Estimates for ideal, clean interfaces

Q: What does ML-estimated r²SCAN+rVV10 give for Fm-3m Ca(110) on Fm-3m Fe3Al(100)?
A: The work of separation per unit area is 2.09 J m-2.

Q: What does ML-estimated r²SCAN+rVV10 give for Ba3MgNb2O9(01-11) (P-3m1) covered by Er(10-10) (P6_3/mmc) (remark: this method failed a lab check: work of separation)?
A: The work of separation per unit area is 2.72 J m-2.